Estimates for ideal, clean interfaces

Q: What does ML-predicted r2SCAN+rVV10 give for the hexagonal technetium(10-10)/titanium disilicide (010) [Fddd] interface?
A: The ideal work of separation is 4.25 J m⁻².

Task: estimate the ML-predicted r2SCAN+rVV10 result for a silver(001)/β-NaFeO2-type lithium gallate (010) stack (remark: this method failed a lab check: a work of adhesion's change between two substrates).
Answer: ideal work of separation 0.89 J m⁻²

Task: estimate the ML-predicted r2SCAN+rVV10 result for the tetragonal scandium vanadate (101)/tetragonal magnesium fluoride (110) interface.
Answer: ideal work of separation 0.73 J m⁻²

Q: What does ML-predicted r2SCAN+rVV10 give for the monoclinic CuAl(001)/D03 LaMg3(100) interface?
A: The ideal work of separation is 2.74 J m⁻².

Task: estimate the ML-predicted r2SCAN+rVV10 result for the orthorhombic LaRh(010)/perovskite potassium tantalate (110) interface (remark: this method failed a lab check: work of separation).
Answer: ideal work of separation 1.3 J m⁻²

Q: What does ML-predicted r2SCAN+rVV10 give for a lead(111)/titanium disilicide (010) (C49 type) stack (remark: this method has passed no lab check, and failed one on pairs that react)?
A: The ideal work of separation is 1.34 J m⁻².

Q: What does ML-predicted r2SCAN+rVV10 give for the fcc copper(111)/α-CdP2(100) interface (remark: this method failed a lab check: work of separation)?
A: The ideal work of separation is 1.46 J m⁻².

Q: What does ML-predicted r2SCAN+rVV10 give for the orthorhombic Pd3S(001)/hexagonal molybdenum diselenide (0001) interface (remark: this method failed a lab check: work of separation)?
A: The ideal work of separation is 1.04 J m⁻².

Q: What does ML-predicted r2SCAN+rVV10 give for the monoclinic Ba2Bi2O5(10-1)/orthorhombic potassium aurate (011) interface?
A: The ideal work of separation is 0.46 J m⁻².

Task: estimate the ML-predicted r2SCAN+rVV10 result for R-3m Bi3Se4(0001) on Fm-3m Cu(100).
Answer: ideal work of separation 1.67 J m⁻²

Q: What does ML-predicted r2SCAN+rVV10 give for the monoclinic indium niobate (110)/antiperovskite K3OI(100) interface?
A: The ideal work of separation is 1.61 J m⁻².

Q: What does ML-predicted r2SCAN+rVV10 give for P-6m2 MoC(11-20) on P3121 GaAsO4(0001) (remark: this method failed a lab check: work of separation)?
A: The ideal work of separation is 2.33 J m⁻².

Task: estimate the ML-predicted r2SCAN+rVV10 result for the rhombohedral boron subphosphide (01-12)/cubic gallium arsenide (110) interface.
Answer: ideal work of separation 1.67 J m⁻²

Task: estimate the ML-predicted r2SCAN+rVV10 result for the hexagonal vanadium aluminum carbide (0001)/tetragonal molybdenum disilicide (001) interface.
Answer: ideal work of separation 4.82 J m⁻²

Task: estimate the ML-predicted r2SCAN+rVV10 result for the hexagonal BaAg5(11-21)/tetragonal niobium arsenide (001) interface.
Answer: ideal work of separation 2.35 J m⁻²

Q: What does ML-predicted r2SCAN+rVV10 give for La(001) on Mo5Si3(101) (W5Si3 structure) (remark: this method has passed no lab check, and failed one on pairs that react)?
A: The ideal work of separation is 3.29 J m⁻².

Q: What does ML-predicted r2SCAN+rVV10 give for Pm-3m TaIr3(111) on F-43m CdTe(111)B (remark: this method failed a lab check: work of separation)?
A: The ideal work of separation is 1.93 J m⁻².

Q: What does ML-predicted r2SCAN+rVV10 give for the cubic Laves phase PrPt2(100)/cubic PtAl(100) interface?
A: The ideal work of separation is 2.85 J m⁻².

Q: What does ML-predicted r2SCAN+rVV10 give for I4/mmm In(110) on Fm-3m K2O(110) (remark: this method failed a lab check: work of separation)?
A: The ideal work of separation is 0.93 J m⁻².

Task: estimate the ML-predicted r2SCAN+rVV10 result for the CsCl-type YbIn(100)/hexagonal molybdenum disulfide (0001) interface (remark: this method failed a lab check: work of separation).
Answer: ideal work of separation 1.52 J m⁻²

Q: What does ML-predicted r2SCAN+rVV10 give for the tetragonal Ti4O5(101)/tetragonal tellurium dioxide (110) interface (remark: this method failed a lab check: work of separation)?
A: The ideal work of separation is 3.93 J m⁻².

Q: What does ML-predicted r2SCAN+rVV10 give for the cubic lutetium titanate (100)/cubic yttrium dititanate (100) interface?
A: The ideal work of separation is 1.72 J m⁻².

Task: estimate the ML-predicted r2SCAN+rVV10 result for the tetragonal Mo5Ge3(110)/L10 NbIr(101) interface.
Answer: ideal work of separation 4.25 J m⁻²

Q: What does ML-predicted r2SCAN+rVV10 give for the tetragonal pentamolybdenum trisilicide (110)/skutterudite iridium triarsenide (110) interface (remark: this method failed a lab check: work of separation)?
A: The ideal work of separation is 3.12 J m⁻².

Task: estimate the ML-predicted r2SCAN+rVV10 result for Fm-3m Pt(111) on C2/m BiSe2(100) (remark: this method failed a lab check: work of separation).
Answer: ideal work of separation 2.32 J m⁻²

Q: What does ML-predicted r2SCAN+rVV10 give for the tetragonal zirconium dihydride (101)/cubic germanium telluride (100) interface (remark: this method failed a lab check: work of separation)?
A: The ideal work of separation is 1.36 J m⁻².

Task: estimate the ML-predicted r2SCAN+rVV10 result for the rhombohedral bismuth(01-12)/FeB-type zirconium monogermanide (110) interface.
Answer: ideal work of separation 1.27 J m⁻²

Task: estimate the ML-predicted r2SCAN+rVV10 result for Fd-3m YRh2(111) on P63/mmc Be(10-10).
Answer: ideal work of separation 3.34 J m⁻²

Q: What does ML-predicted r2SCAN+rVV10 give for the hexagonal vanadium aluminum carbide (0001)/orthorhombic molybdenum trioxide (100) interface (remark: this method failed a lab check: work of separation)?
A: The ideal work of separation is 3.29 J m⁻².

Task: estimate the ML-predicted r2SCAN+rVV10 result for a nickel(001)/antifluorite-type lithium oxide (110) stack (remark: this method failed a lab check: a work of adhesion's change between two substrates).
Answer: ideal work of separation 1.42 J m⁻²

Task: estimate the ML-predicted r2SCAN+rVV10 result for the cubic hafnium carbide (100)/tetragonal thallium tetrafluoroaluminate (001) interface (remark: this method failed a lab check: work of separation).
Answer: ideal work of separation 0.36 J m⁻²

Task: estimate the ML-predicted r2SCAN+rVV10 result for the rhombohedral antimony(01-15)/loellingite iron diarsenide (010) interface (remark: this method failed a lab check: work of separation).
Answer: ideal work of separation 0.8 J m⁻²